Calculated results with some random noise added

When the Si(Hf)–Sc(Hf) pair in HfO4Zr in Pc (alloy with ordered site occupancy) is calculated with approximate HSE06, the E_b (neutral defects, energy released on pairing) is 0.92 eV.

When the H(i)–H(i) pair in rhombohedral AlLaO3 in R-3c is calculated with approximate HSE06, the E_b (neutral defects, energy released on pairing) is 4.13 eV.

When Ga on Al's site next to Hf on Al's site in wurtzite AlN in P63mc is calculated with approximate HSE06, the E_b (Fermi energy at the conduction band edge, energy released on pairing) is 0.68 eV.

When P on Ge's site next to a vacancy of Ge in zinc-blende SiGe in F-43m (an ordered alloy) is calculated with approximate HSE06 (remark: P_Ge–v_Ge(-1) can rearrange into a lower defect; the host may rearrange around P_Ge–v_Ge(-1); P_Ge–v_Ge can rearrange into a lower defect; v_Ge(-2) can rearrange into a lower defect), the E_b (P(Ge) (q = +1) + V(Ge) (q = -2) -> (P(Ge)–V(Ge)) (q = -1), energy released on pairing) is 1.12 eV.

When the N(O)–Cu(Zn) pair in B4 OZn is calculated with approximate HSE06, the E_b (neutral defects, energy released on pairing) is -0.09 eV.

We ran approximate HSE06 on the Zn(Cu)–Cl(O) pair in Cu2O in Pn-3m (remark: Cl_O–Zn_Cu(+2) is lower with its parts further apart) and found that its E_b (Cl(O) (q = +1) + Zn(Cu) (q = +1) -> (Cl(O)–Zn(Cu)) (q = +2), energy released on pairing) is -0.8 eV.

We ran approximate HSE06 on the V(S)–Mo(W) pair in 2H-S2W and found that its E_b (Mo(W) (q = 0) + V(S) (q = 0) -> (Mo(W)–V(S)) (q = 0), energy released on pairing) is 0.13 eV.

We ran approximate HSE06 on F on O's site next to a vacancy of La in hexagonal La2O3 in P-3m1 (remark: the host may rearrange around F_O–v_La(0); F_O–v_La can rearrange into a lower defect; the host may rearrange around v_La(-1)) and found that its E_b (F(O) (q = +1) + V(La) (q = -1) -> (F(O)–V(La)) (q = 0), energy released on pairing) is 0.53 eV.

We ran approximate HSE06 on the V(C)–O(C) pair in C in Fd-3m and found that its E_b (O(C) (q = 0) + V(C) (q = -1) -> (O(C)–V(C)) (q = -1), energy released on pairing) is 4.5 eV.

We ran approximate HSE06 on the Si(C)–Mg(Si) pair in 4H-CSi in P63mc and found that its E_b (Mg(Si) (q = -1) + Si(C) (q = 0) -> (Mg(Si)–Si(C)) (q = -1), energy released on pairing) is 1.17 eV.

When the Mn(Ga)–Li(Ga) pair in wurtzite GaN in P63mc is calculated with approximate HSE06, the E_b (Fermi energy at the valence band edge, energy released on pairing) is 0.74 eV.

We ran approximate HSE06 on interstitial H next to interstitial H in cubic Y2O3 in Ia-3 and found that its E_b (neutral defects, energy released on pairing) is 3.64 eV.

We ran approximate HSE06 on the H(i)–Sr(Hf) pair in monoclinic HfO2 (remark: the host may rearrange around Sr_Hf(0)) and found that its E_b (neutral defects, energy released on pairing) is 4.33 eV.

When the Si(As)–B(Ga) pair in zinc-blende AsGa in F-43m is calculated with approximate HSE06 (remark: B_Ga–Si_As(-1) can rearrange into a lower defect), the E_b (Fermi energy at mid-gap, energy released on pairing) is 0.72 eV.

When N on O's site next to a vacancy of O in cubic Sc2O3 in Ia-3 is calculated with approximate HSE06, the E_b (N(O) (q = -1) + V(O) (q = 0) -> (N(O)–V(O)) (q = -1), energy released on pairing) is -0.35 eV.

We ran approximate HSE06 on the Ti(Hf)–La(Hf) pair in hafnon (HfO4Si) and found that its E_b (La(Hf) (q = -1) + Ti(Hf) (q = -1) -> (La(Hf)–Ti(Hf)) (q = -2), energy released on pairing) is 0.46 eV.

We ran approximate HSE06 on the Si(Al)–Ca(Al) pair in corundum (Al2O3) and found that its E_b (Ca(Al) (q = +1) + Si(Al) (q = +1) -> (Ca(Al)–Si(Al)) (q = +2), energy released on pairing) is 0.17 eV.

When the Zr(Si)–B(Si) pair in α-quartz O2Si in P3221 is calculated with approximate HSE06, the E_b (B(Si) (q = 0) + Zr(Si) (q = 0) -> (B(Si)–Zr(Si)) (q = 0), energy released on pairing) is 0.52 eV.

When the V(Si)–Sn(Si) pair in diamond cubic Si is calculated with approximate HSE06, the E_b (Sn(Si) (q = 0) + V(Si) (q = +1) -> (Sn(Si)–V(Si)) (q = +1), energy released on pairing) is 1.29 eV.

We ran approximate HSE06 on Mg on Zn's site next to N on O's site in InGaZnO4 in P2/m (an ordered alloy) (remark: Mg_Zn–N_O(+4) has rearranged away from the named sites; Mg_Zn–N_O(+4) may not be converged; N_O(+4) may not be converged) and found that its E_b (Mg(Zn) (q = 0) + N(O) (q = +4) -> (Mg(Zn)–N(O)) (q = +4), energy released on pairing) is -0.59 eV.

When the F(i)–La(Zr) pair in baddeleyite (O2Zr) is calculated with approximate HSE06 (remark: F_i can rearrange into a lower defect), the E_b (Fermi energy at the conduction band edge, energy released on pairing) is 0.41 eV.

We ran approximate HSE06 on the V(Mg)–Na(Mg) pair in periclase (MgO) and found that its E_b (Fermi energy at mid-gap, energy released on pairing) is -0.84 eV.

When Na on Sr's site next to Na on Sr's site in tetragonal SrTiO3 in I4/mcm is calculated with approximate HSE06 (remark: sensitive to the host's soft mode; the perfect host can distort, which the reference lacks; the host may rearrange around Na_Sr–Na_Sr(0)), the E_b (Na(Sr) (q = -1) + Na(Sr) (q = -1) + 2 h⁺ -> (Na(Sr)–Na(Sr)) (q = 0), energy released on pairing) is 0.43 eV.

When the V(O)–V(Ge) pair in hexagonal GeO2 is calculated with approximate HSE06 (remark: v_Ge–v_O can rearrange into a lower defect; v_Ge can rearrange into a lower defect), the E_b (V(Ge) (q = -2) + V(O) (q = 0) -> (V(Ge)–V(O)) (q = -2), energy released on pairing) is 3.12 eV.

When the O(N)–O(N) pair in c-BN is calculated with approximate HSE06, the E_b (Fermi energy at mid-gap, energy released on pairing) is -0.79 eV.

When the N(O)–Li(Ga) pair in beta-Ga2O3 in C2/m is calculated with approximate HSE06, the E_b (Li(Ga) (q = -1) + N(O) (q = +1) -> (Li(Ga)–N(O)) (q = 0), energy released on pairing) is 1.6 eV.

When the Zn(In)–Zn(In) pair in zinc-blende InP in F-43m is calculated with approximate HSE06 (remark: the host may rearrange around Zn_In–Zn_In(0)), the E_b (Fermi energy at the valence band edge, energy released on pairing) is 0.09 eV.

When Zn on Ga's site next to Zn on Ga's site in zinc-blende GaSb in F-43m is calculated with approximate HSE06, the E_b (neutral defects, energy released on pairing) is -0.25 eV.

We ran approximate HSE06 on interstitial H next to interstitial H in Si2N2O in Cmc21 (remark: the host may rearrange around H_i–H_i(-2)) and found that its E_b (H(i) (q = -1) + H(i) (q = -1) -> (H(i)–H(i)) (q = -2), energy released on pairing) is 0.03 eV.

When the V(Te)–In(Cd) pair in zinc-blende CdTe in F-43m is calculated with approximate HSE06, the E_b (neutral defects, energy released on pairing) is 0.24 eV.

When the V(S)–Ta(Mo) pair in 2H-MoS2 in P63/mmc is calculated with approximate HSE06, the E_b (neutral defects, energy released on pairing) is -0.01 eV.